These calculated values have been blurred a little, so none is exact.

The entry for Ga on Hf's site next to Ta on Hf's site in HfZrO4 (Pc, an ordered alloy) records the approximate PBE0 E(-/2-) - E_VBM as 5.7 eV.
[approximate HSE06] The acceptor ionization energy (0/-) for a vacancy of Ge next to interstitial F in diamond-cubic Ge (Fd-3m) is 0.18 eV.
The approximate PBE0 data give the E(2+/+) - E_VBM for C on B's site next to C on B's site in h-BN (P63/mmc) as 2.08 eV.
At the approximate PBE0 level, the E(3+/+) - E_VBM for Vac_O–Sn_Ga in InGaZnO4 (IGZO) (P2/m, ordered alloy phase) is about 1.86 eV.
Approximate PBE0 | W_Hf–La_Zr in ordered Hf0.5Zr0.5O2 (Pc, ordered alloy phase) (remark: some electrons of La_Zr–W_Hf(-4) may be the host's own; some electrons of La_Zr–W_Hf(-5) may be the host's own; La_Zr–W_Hf(-5) may not be converged) | E(4-/5-) - E_VBM | about 5.79 eV
The approximate r²SCAN data give the E(+/0) - E_VBM for O_i–In_Ga in monoclinic gallia as about 0.09 eV.
The E(2+/+) - E_VBM that approximate r²SCAN assigns to B on C's site next to Si on C's site in 4H-SiC (P63mc) (remark: at or just beyond a band edge in HSE06) is about -0.11 eV.
The approximate HSE06 data give the E(+/0) - E_VBM for La on Hf's site next to a vacancy of O in HfO2 (Pca21) as 3.75 eV.
Property: E(-/3-) - E_VBM; system: H_i–Mg_Hf in ordered Hf0.5Zr0.5O2 (Pc, ordered alloy phase); approximate r²SCAN value: about 3.80 eV.
The entry for Vac_O–Sc_Hf in baddeleyite-type hafnium dioxide records the approximate PBE0 E(2+/+) - E_VBM as 0.64 eV.
The approximate PBE0 functional places the E(+/0) - E_VBM for the F_O defect in monoclinic zirconium oxide (P21/c) at about 5.36 eV.
The E(0/2-) - E_VBM that approximate r²SCAN assigns to H_i–Cl_Te in ZnTe (zinc telluride) (remark: the host may rearrange around Cl_Te–H_i(-2); at or just beyond a band edge in HSE06) is about 2.2 eV.
Checked the approximate PBE0 E(2-/4-) - E_VBM for Vac_Al–Ge_Al in sapphire (aluminium oxide) (remark: Ge_Al–v_Al(-4) may not be converged; Ge_Al–v_Al can rearrange into a lower defect) and got 6.1 eV.
Applied to La on Hf's site next to Ti on Hf's site in HfZrO4 (Pc, an ordered alloy), approximate HSE06 gives the acceptor ionization energy (0/-) as 1.1 eV.
The approximate HSE06 prediction for the E(4+/0) - E_VBM of N_O–Mg_Zn in InGaZnO4 (IGZO) (P2/m, ordered alloy phase) (remark: Mg_Zn–N_O(+4) has rearranged away from the named sites; Mg_Zn–N_O(+4) may not be converged) is about 1.0 eV.
Within the approximate HSE06 approximation, the E(-/2-) - E_VBM for Vac_N–Hf_Si in beta-silicon nitride takes the value 4.94 eV.
Note on N_O–Ca_Al in alpha-aluminium oxide (remark: the host may rearrange around Ca_Al–N_O(+2)): E(2+/0) - E_VBM with approximate HSE06 is 1.71 eV.
